Rough figures, taken from calculations and perturbed at random

{"compound": "α-aluminum oxide", "system": "defect pair of C on the O site and Ca on the Al site (CO–CaAl)", "method": "approximate HSE06", "transition level ε(-/+) measured from the VBM [eV]": 3.75}
{"compound": "4H-silicon carbide", "system": "defect pair of antisite C on the Si sublattice and F on the C site (CSi–FC)", "method": "approximate HSE06", "pair binding energy (positive means attraction) for (C_Si-F_C)³⁺ formed from C_Si⁰ + F_C³⁺ [eV]": 2.09}
{"compound": "HfO2", "space_group": "Pca21", "system": "F on O's site next to Si on Hf's site", "method": "approximate HSE06", "remark": "some electrons of F_O–Si_Hf(-3) may be the host's own", "pair binding energy (positive means attraction) for (F_O-Si_Hf)³⁻ formed from F_O⁻ + Si_Hf²⁻ [eV]": 0.52}
{"compound": "GaN (gallium(III) nitride)", "system": "defect pair of Ca on the Ga site and Ge on the Ga site (CaGa–GeGa)", "method": "approximate HSE06", "pair binding energy (positive means attraction) for Fermi level at the conduction band minimum [eV]": 0.47}
{"compound": "AlN (aluminum nitride)", "system": "defect pair of Ca on the Al site and Y on the Al site (CaAl–YAl)", "method": "approximate HSE06", "transition level ε(0/+) measured from the VBM [eV]": 0.76}